Learned estimates of DFT results for possibly hypothetical materials (not simulated directly):

[ML-DFT-r2SCAN] BiSc–amorphous Al₂O₃ interface, interfacial oxygen 4.5 nm⁻² (remark: a learned potential made the glass; this method failed a lab check): EWF = 4.0 eV
[ML-DFT-r2SCAN] crystalline Zr₃TiN₄–amorphous Al₂O₃ interface (remark: a learned potential made the glass; this method failed a lab check): EWF = 3.1 eV
[ML-DFT-r2SCAN] W₃Ga–amorphous Al₂O₃ interface (remark: a learned potential made the glass; this method failed a lab check): EWF = 4.1 eV
[ML-DFT-r2SCAN] largely disordered Ca₃Mo–amorphous ZrO₂ interface (remark: a learned potential made the glass; this method failed a lab check): EWF = 3.5 eV
[ML-DFT-r2SCAN] W3Nb on amorphous HfSiO4 (remark: a learned potential made the glass; this method failed a lab check): EWF = 4.1 eV
[ML-DFT-r2SCAN] crystalline Cr₃Hf–amorphous ZrO₂ interface (remark: a learned potential made the glass; this method failed a lab check): EWF = 3.7 eV
[ML-DFT-r2SCAN] crystalline PtRu–amorphous ZrO₂ interface, interfacial oxygen 2 nm⁻² (remark: a learned potential made the glass; this method failed a lab check): EWF = 5.2 eV
[ML-DFT-r2SCAN] Sb₃Ti–amorphous ZrO₂ interface (remark: a learned potential made the glass; this method failed a lab check): EWF = 4.3 eV
[ML-DFT-r2SCAN] crystalline NiN–amorphous ZrO₂ interface (remark: a learned potential made the glass; this method failed a lab check): EWF = 4.3 eV
[ML-DFT-r2SCAN] Nb₃Fe–amorphous HfSiO₄ interface (remark: a learned potential made the glass; this method failed a lab check): EWF = 4.0 eV
[ML-DFT-r2SCAN] SnOs–amorphous ZrO₂ interface (remark: a learned potential made the glass; this method failed a lab check): EWF = 4.3 eV
[ML-DFT-r2SCAN] crystalline HfNi–amorphous HfO₂ interface (remark: a learned potential made the glass; this method failed a lab check): EWF = 3.6 eV
[ML-DFT-r2SCAN] crystalline RhW–amorphous HfO₂ interface, interfacial oxygen 4.5 nm⁻² (remark: a learned potential made the glass; this method failed a lab check): EWF = 4.8 eV
[ML-DFT-r2SCAN] AuTi–amorphous HfSiO₄ interface (remark: a learned potential made the glass; this method failed a lab check): EWF = 4.1 eV
[ML-DFT-r2SCAN] CoSn–amorphous ZrO₂ interface (remark: a learned potential made the glass; this method failed a lab check): EWF = 4.3 eV
[ML-DFT-r2SCAN] crystalline Nb3MoN4 on amorphous HfO2 with 4.5 O/nm² between them (remark: a learned potential made the glass; this method failed a lab check): EWF = 4.8 eV
[ML-DFT-r2SCAN] crystalline NbPt–amorphous HfSiO₄ interface, interfacial oxygen 2 nm⁻² (remark: a learned potential made the glass; this method failed a lab check): EWF = 4.6 eV
[ML-DFT-r2SCAN] La₃Ti–amorphous ZrO₂ interface (remark: a learned potential made the glass; this method failed a lab check): EWF = 3.6 eV
[ML-DFT-r2SCAN] Mo₃Ge–amorphous HfSiO₄ interface (remark: a learned potential made the glass; this method failed a lab check): EWF = 4.3 eV
[ML-DFT-r2SCAN] BaTa on amorphous HfSiO4 (remark: a learned potential made the glass; this method failed a lab check): EWF = 3.6 eV
[ML-DFT-r2SCAN] crystalline Hf₃TaC₄–amorphous ZrO₂ interface (remark: a learned potential made the glass; this method failed a lab check): EWF = 4.0 eV
[ML-DFT-r2SCAN] Tl₃Co–amorphous Al₂O₃ interface, interfacial oxygen 4.5 nm⁻² (remark: a learned potential made the glass; this method failed a lab check): EWF = 4.7 eV
[ML-DFT-r2SCAN] crystalline Mo₃AlC₄–amorphous SiO₂ interface (remark: a learned potential made the glass; this method failed a lab check): EWF = 4.0 eV
[ML-DFT-r2SCAN] crystalline Zr3AlC4 on amorphous HfO2 with 4.5 O/nm² between them (remark: a learned potential made the glass; this method failed a lab check): EWF = 3.5 eV
[ML-DFT-r2SCAN] largely disordered PtZr–amorphous Al₂O₃ interface, interfacial oxygen 7 nm⁻² (remark: a learned potential made the glass; this method failed a lab check): EWF = 4.1 eV
[ML-DFT-r2SCAN] Pd₃Re–amorphous HfSiO₄ interface, interfacial oxygen 2 nm⁻² (remark: a learned potential made the glass; this method failed a lab check): EWF = 5.2 eV
[ML-DFT-r2SCAN] crystalline Hf₃AlC₄–amorphous Al₂O₃ interface, interfacial oxygen 7 nm⁻² (remark: a learned potential made the glass; this method failed a lab check): EWF = 4.2 eV
[ML-DFT-r2SCAN] Pt₃Re–amorphous ZrO₂ interface (remark: a learned potential made the glass; this method failed a lab check): EWF = 4.8 eV
[ML-DFT-r2SCAN] Nb₃Au–amorphous Al₂O₃ interface (remark: a learned potential made the glass; this method failed a lab check): EWF = 4.1 eV
[ML-DFT-r2SCAN] largely disordered Cr₃Zr–amorphous HfO₂ interface, interfacial oxygen 7 nm⁻² (remark: a learned potential made the glass; this method failed a lab check): EWF = 3.9 eV
[ML-DFT-r2SCAN] Co₃In–amorphous ZrO₂ interface (remark: a learned potential made the glass; this method failed a lab check): EWF = 4.1 eV
[ML-DFT-r2SCAN] Ru3Sr on amorphous ZrO2 (remark: a learned potential made the glass; this method failed a lab check): EWF = 3.6 eV